Estimates, from a fitted model

For each compound: ML-estimated Debye temperature [K]; ML-estimated bulk modulus [GPa]; ML-estimated enthalpy of formation [eV/atom]
Ir19 Si12 327 277 -0.57
BaLi0.9Cd12.1 204 45.9 -0.16
B1 Pt3 Y2 268 165 -0.99
Zn3Tb1.97Te0.03 266 66 -0.46
Nb2Fe4Ru3 399 234 -0.15
NaSr2InSi2 271 39.3 -0.42
Ge1 P1 Sc1 439 97 -0.99
Eu0.75Ba0.25Ge2Co3 332 111 -0.40
S1 Sm1 Zr1 271 86 -1.52
Bi2.5La0.5TaO7 306 93 -2.16
Cd8 Tl1 (I4/mmm) 149 46.2 0.01
Sc0.69Nb0.31 (Im-3m) 284 75 -0.03
Ge1 Li1 Pt2 217 176 -0.63
As2 Fe2 N1 438 147 -0.17
Ca3 Fe2 S12 Si3 332 52 -1.30
SrFeSi 283 45.6 -0.36